Estimates, from a fitted model

Columns: ML-estimated C11 [GPa]; ML-estimated volume per atom V₀ [Å³ per atom]; ML-estimated Young's modulus [gigapascals]
Fe0.76Ni0.24 = 160 12.09 156
Rh2Sn2S7 = 130 19.40 91
Eu1 O4 Sb1 = 270 13.02 172
Ga1 Pd3 = 220 14.44 162
Ir3 N7 = 593 9.24 431
Br3 K1 Ni1 = 35 27.5 23.0
Fe₀.₀₈Ba₀.₉₂Se = 74 34.2 53
MnH2 = 130 7.64 112
Al₀.₉₀₂₁Si₀.₀₂₇₉B₂ = 517 8.64 273
Ni1 P4 = 210 15.45 191
Ni1 Sr1 = 54 26.5 41.1
Ag3 Ba1 F7 Mg1 = 110 14.39 58
Fe2.925Ca0.081Mg0.069Al1.9Si2.2Ge0.8O12 = 290 9.74 224
Cs2SrBr3F9 = 28 21.5 20.1
Ba1 Cl1 Eu3 I7 = 40 38.2 27.0
Zn₀.₀₄Cr₀.₉₆ = 340 12.07 273
F2 = 6.3 15.15 8.9
LuPd2 = 190 17.68 143
KCl₀.₁Br₀.₉ = 36 35.5 19.5
Mn₁.₅₁Zn₁.₄₉TeO₆ = 210 11.74 136
Br8 Mn1 Pd1 Rb2 = 25 32.4 16.1
As1 In1 S4 = 36 24.7 29.2
Zn₀.₇₄Fe₀.₁₈Mg₀.₀₈Al₀.₉₉₅Ga₀.₉₉₅O₄ (Fd3̄m, no. 227) = 270 9.96 240
Cd3 Co1 F9 K1 = 120 14.02 70